1. a-B10Cr85P5: ML-r2SCAN (remark: a learned potential made the glass) mass density 6.5 g/cc
2. Ca3Ga2P4 (C2/c, #15), P vacancy: ML-DD-RSH-CAM (remark: further charges may be stable) E(0/1+) - E_VBM 0.8 eV
3. film of BaZrN2(001) (P4/nmm) on Ru(10-10) (P6_3/mmc): ML-r²SCAN+rVV10 (remark: this method failed a lab check) W_sep 2.0 J m-2
4. non-crystalline La0.54Al0.3Zr0.16O1.58: ML-r²SCAN with HSE06's shift (remark: a learned potential made the glass; this method failed a lab check) predicted Tauc gap 5.4 eV
5. LiMgF5 (C2/c): ML-r2SCAN hole mass 5 m_0
6. SrAuSi3 (I4mm, #107): ML-r2SCAN unscreened plasma frequency 5.2 eV
7. Pm-3m BaNbO3(110) on Cmcm SnSe(010): ML-r²SCAN+rVV10 with HSE06 band edges (remark: this method failed a lab check) Ec − EF at the interface -0.3 eV
8. NaY(SeO4)2 (P-1): ML-PBE0 (remark: without LO-TO splitting) highest phonon wavenumber at q = 0 (without LO–TO splitting) 970 cm⁻¹
9. Co(BiF4)2 (C2/c, #15): ML-r²SCAN+U+rVV10 and HSE06 static dielectric constant 20
10. FeCo21Pt8 (P-4m2, #115), (001)-oriented surface: ML-r2SCAN WF 4.8 eV
11. La2MgC2I2N4 (P-4, #81), (100)-oriented surface, from the bulk band edges: ML-HSE06 ionization potential (IP) 6.0 eV
12. amorphous Al59P29S12 oxide: ML-r2SCAN (remark: a learned potential made the glass) low-frequency dielectric constant 5.5